* Sc₂VNi₁₅SnGe₇ [P4̄m2]: ML-HSE estimated band gap 0.00 eV
* K₄Rb₂Be₃F₁₂ [Pnma]: ML-HSE estimated band gap 9.16 eV
* La₄ThTe₈PdRh [P2₁]: ML-G0W0 with spin-orbit coupling estimated band gap 0.97 eV
* RbMnCrBr₃Cl₃ [P1̄]: ML-HSE estimated band gap 2.68 eV
* C₄H₄O₄B₂ [P2₁/c]: ML-HSE estimated band gap 4.84 eV
* BaZnSn2P4 [I-4]: ML-DD-r2SCANH with spin-orbit coupling estimated band gap 1.16 eV
* Fr₂Tl₃F₅ [C2/m]: ML-HSE estimated band gap 3.80 eV
* Cd₄SiS₆ [Cc]: ML-GW (G0W0 from HSE06) estimated band gap 3.17 eV